Machine-learning estimates, not calculations

crystal  theory  work of interfacial separation [J/m^2]
F-43m ZnS (110) covered by P-4m2 Si3Ge (110) [diamond structure (100)]  estimated r²SCAN+rVV10  1.23
P4/mmm FePt (100) covered by Pm-3m Ti3AlN (110)  estimated r²SCAN+rVV10  5.26
Pm-3m FeCo (110) covered by Cmcm ZrGe2 (010)  estimated r²SCAN+rVV10  3.78
R-3 CrCl3 (0001) covered by Fm-3m SrS (100)  estimated r²SCAN+rVV10  0.26